Neural-network predictions for materials that may not exist (not first-principles results)

## InP (110) [F-43m]/SrTe (100) [Fm-3m] heterointerface
ML-r2SCAN+rVV10 with HSE06 band edges results
valence band offset of InP with respect to SrTe: -0.09 eV

## CdF2 (110) [Fm-3m]/MoTe2 (0001) [P6_3/mmc] heterointerface
ML-r2SCAN+rVV10 with HSE06 band edges results
valence band offset of CdF2 with respect to MoTe2: -3.49 eV

## R-3m RbPrSe2(10-14) on Amm2 BaTiO3(010)
ML-r2SCAN+rVV10 with HSE06 band edges results
remark: 4f levels left out
valence band offset of RbPrSe2 with respect to BaTiO3: 2.40 eV

## HfS2 (0001) [P-3m1]/CdSe (11-20) [P6_3mc] heterointerface
ML-r2SCAN+rVV10 with HSE06 band edges results
valence band offset of HfS2 with respect to CdSe: -0.73 eV

## Sb2Te3 (0001) [R-3m]/AgGaS2 (101) [I-42d] heterointerface
ML-r2SCAN+rVV10 with HSE06 band edges results
valence band offset of Sb2Te3 with respect to AgGaS2: 0.86 eV

## CuBS2 (110) [I-42d]/Ba3P2O8 (0001) [R-3m] heterointerface
ML-r2SCAN+rVV10 with HSE06 band edges results
valence band offset of CuBS2 with respect to Ba3P2O8: -0.54 eV

## SrTiO3 (100) [Pm-3m]/MgS (100) [Fm-3m] heterointerface
ML-r2SCAN+rVV10 with HSE06 band edges results
valence band offset of SrTiO3 with respect to MgS: -1.81 eV

## HfS2 (0001) [P-3m1]/SiC (110) [F-43m] heterointerface
ML-r2SCAN+rVV10 with HSE06 band edges results
valence band offset of HfS2 with respect to SiC: 0.03 eV

## NaH (100) [Fm-3m]/AlP (110) [F-43m] heterointerface
ML-r2SCAN+rVV10 with HSE06 band edges results
valence band offset of NaH with respect to AlP: -1.39 eV

## CdF2 (110) [Fm-3m]/ZrS3 (001) [P2_1/m] heterointerface
ML-r2SCAN+rVV10 with HSE06 band edges results
valence band offset of CdF2 with respect to ZrS3: -1.85 eV

## CuGaSe2 (110) [I-42d]/InP (111)A [F-43m] heterointerface, lattice match 2
ML-r2SCAN+rVV10 with HSE06 band edges results
valence band offset of CuGaSe2 with respect to InP: 0.14 eV

## Si (100) [Fd-3m]/YSF (0001) [P6_3/mmc] heterointerface
ML-r2SCAN+rVV10 with HSE06 band edges results
valence band offset of Si with respect to YSF: 2.37 eV